Crystal & Method & Remark & Result \\
\hline
amorphous Si24Se54Te22 & ML-r²SCAN+D3 & a learned potential made the glass & predicted gap without tail states 1.68 eV \\
a-Si0.72Mg0.22Y0.06Ox & ML-HSE06 & a learned potential made the glass & predicted gap with tail states 5.68 eV \\